At the ML-r2SCAN+rVV10 with HSE06 band edges level, P-3m1 CaMg2N2(0001) on R3m Sb2TeSe2(0001) shows a valence offset (film less substrate) of 0.5 eV.
At the ML-r2SCAN+rVV10 with HSE06 band edges level, an orthorhombic BaAu₂P₄ (001)/cubic SrTe (100) junction shows a valence offset (film less substrate) of 0.4 eV.
At the ML-r2SCAN+rVV10 with HSE06 band edges level, a cubic Lu₂O₃ (110)/monoclinic ZrSe₃ (001) junction shows a valence offset (film less substrate) of -0.4 eV.
At the ML-r2SCAN+rVV10 with HSE06 band edges level, an orthorhombic Zr₃N₄ (100)/tetragonal HgCdTe₂ (001) [zincblende (100)] junction shows a valence offset (film less substrate) of -0.8 eV.
According to ML-r2SCAN+rVV10 with HSE06 band edges, F-43m AlAs(110) on I-42m Cu2ZnSiTe4(001) has a valence offset (film less substrate) of -1.0 eV.
At the ML-r2SCAN+rVV10 with HSE06 band edges level, Pnma SrHfO3(001) on F-43m CdSe(110), fit 2 shows a valence offset (film less substrate) of -1.9 eV.
According to ML-r2SCAN+rVV10 with HSE06 band edges, an orthorhombic Y₃TaO₇ (110)/cubic CaS (100) junction has a valence offset (film less substrate) of -1.5 eV.
At the ML-r2SCAN+rVV10 with HSE06 band edges level, a trigonal Nd₂O₂S (011̄1)/tetragonal CdZnTe₂ (001) [zincblende (100)] junction (remark: 4f levels left out) shows a valence offset (film less substrate) of -1.7 eV.
According to ML-r2SCAN+rVV10 with HSE06 band edges, an orthorhombic AlGaN₂ (100) [wurtzite (11-20)]/tetragonal SnO₂ (110) junction has a valence offset (film less substrate) of 1.4 eV.
At the ML-r2SCAN+rVV10 with HSE06 band edges level, an orthorhombic CaBr₂ (010)/tetragonal CuInTe₂ (110) junction, coincidence cell 2 shows a valence offset (film less substrate) of -2.6 eV.
At the ML-r2SCAN+rVV10 with HSE06 band edges level, an orthorhombic Ca₃GeO (121)/orthorhombic FeSe₂ (001) junction shows a valence offset (film less substrate) of 0.9 eV.
At the ML-r2SCAN+rVV10 with HSE06 band edges level, a tetragonal InGaP₂ (112) [zincblende (110)]/hexagonal WSe₂ (0001) junction shows a valence offset (film less substrate) of -0.3 eV.